Estimates for ideal, clean interfaces

cubic Th(100)/orthorhombic BaTiO<sub>3</sub>(100)
functional: ML-estimated r2SCAN+rVV10
remark: this method failed a lab check: work of separation
work of separation: 2.21 J/m²

tetragonal MnGa(001)/cubic Pt(110)
functional: ML-estimated r2SCAN+rVV10
work of separation: 5.17 J/m²

rhombohedral PdCoO<sub>2</sub>(0001)/tetragonal ThOSe(001)
functional: ML-estimated r2SCAN+rVV10
remark: this method failed a lab check: work of separation
work of separation: 2.23 J/m²

cubic Cu(111)/orthorhombic CaAg(001)
functional: ML-estimated r2SCAN+rVV10
work of separation: 2.27 J/m²

tetragonal NbRu(101)/cubic Mo<sub>3</sub>Ge(100)
functional: ML-estimated r2SCAN+rVV10
work of separation: 4.72 J/m²

hexagonal CdS(0001)A/rhombohedral InSe(0001)
functional: ML-estimated r2SCAN+rVV10
work of separation: 0.28 J/m²

P-6m2 MoP(10-11) on P4/mmm TiAl(110)
functional: ML-estimated r2SCAN+rVV10
work of separation: 4.01 J/m²

I4/mmm OsAl2(001) on P63/mmc BaAgP(10-10)
functional: ML-estimated r2SCAN+rVV10
work of separation: 1.41 J/m²

orthorhombic Mo<sub>2</sub>C(010)/hexagonal YbSi<sub>2</sub>(11-21)
functional: ML-estimated r2SCAN+rVV10
work of separation: 3.48 J/m²

cubic Cu(100)/monoclinic TaTe<sub>2</sub>(20-1)
functional: ML-estimated r2SCAN+rVV10
work of separation: 1.26 J/m²

trigonal TiS<sub>2</sub>(0001)/tetragonal K<sub>2</sub>MgH<sub>4</sub>(001)
functional: ML-estimated r2SCAN+rVV10
work of separation: 0.39 J/m²

tetragonal Sn(110)/orthorhombic ZrPtGe(001)
functional: ML-estimated r2SCAN+rVV10
work of separation: 2.32 J/m²

P-62m Pt2Ge(10-10) on C2221 Y3TaO7(110)
functional: ML-estimated r2SCAN+rVV10
remark: this method failed a lab check: work of separation
work of separation: 1.68 J/m²

hexagonal NbN(10-10)/orthorhombic Nb<sub>2</sub>C(201)
functional: ML-estimated r2SCAN+rVV10
work of separation: 3.93 J/m²

P6/mmm ZrB2(0001) on R-3m RbLaO2(10-14)
functional: ML-estimated r2SCAN+rVV10
remark: this method failed a lab check: work of separation
work of separation: 0.77 J/m²

cubic CoSi<sub>2</sub>(111)/rhombohedral NiS(10-11)
functional: ML-estimated r2SCAN+rVV10
work of separation: 1.97 J/m²

orthorhombic CaTi<sub>2</sub>O<sub>4</sub>(001)/tetragonal Ta<sub>2</sub>Si(112)
functional: ML-estimated r2SCAN+rVV10
work of separation: 2.54 J/m²

cubic YPt<sub>2</sub>(110)/orthorhombic YGe(111)
functional: ML-estimated r2SCAN+rVV10
work of separation: 2.67 J/m²

hexagonal TaB<sub>2</sub>(0001)/orthorhombic HfTe<sub>5</sub>(010)
functional: ML-estimated r2SCAN+rVV10
work of separation: 1.6 J/m²

P63/mmc Er(0001) on Im-3m Nb(111)
functional: ML-estimated r2SCAN+rVV10
work of separation: 3.19 J/m²

cubic Na(110)/monoclinic SrBi<sub>2</sub>O<sub>4</sub>(100)
functional: ML-estimated r2SCAN+rVV10
remark: this method failed a lab check: work of separation
work of separation: 0.32 J/m²

cubic Ni(100)/cubic LuS(100)
functional: ML-estimated r2SCAN+rVV10
work of separation: 2.73 J/m²

cubic Nb<sub>3</sub>Au(100)/rhombohedral Bi(01-12)
functional: ML-estimated r2SCAN+rVV10
work of separation: 2.44 J/m²

tetragonal Rb<sub>2</sub>HgO<sub>2</sub>(101)/orthorhombic ZnSb(001)
functional: ML-estimated r2SCAN+rVV10
work of separation: 0.26 J/m²